At the ML-DFT (r2SCAN) level, Hf3Zn2GaCu10 (Cm, #8) shows a plasma frequency ωp of 3.68 eV.
According to ML-DFT (r2SCAN), Pr2Ni12P7 (P-6, #174) has a plasma frequency ωp of 1.96 eV.
At the ML-DFT (r2SCAN) level, MoRh5Zn4 (P4/mmm, #123) shows a plasma frequency ωp of 5.35 eV.
According to ML-DFT (r2SCAN), NaMn8P5 (Pmmn) has a plasma frequency ωp of 1.36 eV.
At the ML-DFT (r2SCAN) level, Mg5IrPd2 (I4/mmm, #139) shows a plasma frequency ωp of 5.19 eV.
According to ML-DFT (r2SCAN), Ba3Nb2O7 (I4/mmm) has a plasma frequency ωp of 3.35 eV.
According to ML-DFT (r2SCAN), Sc4RuAl (C2/c, #15) has a plasma frequency ωp of 1.96 eV.
According to ML-DFT (r2SCAN), LaAl3NiPt10 (P4/mmm) has a plasma frequency ωp of 3.28 eV.
At the ML-DFT (r2SCAN) level, Co5Ni18Ir10Pt3 (Cmmm, #65) shows a plasma frequency ωp of 3.87 eV.
At the ML-DFT (r2SCAN) level, La6Ru2Au (C2/m, #12) shows a plasma frequency ωp of 2.71 eV.
At the ML-DFT (r2SCAN) level, Y3Ta5Ag3Ge2Au2C4 (I4/mmm, #139) shows a plasma frequency ωp of 2.94 eV.
At the ML-DFT (r2SCAN) level, In3WO6 (P2, #3) shows a plasma frequency ωp of 1.42 eV.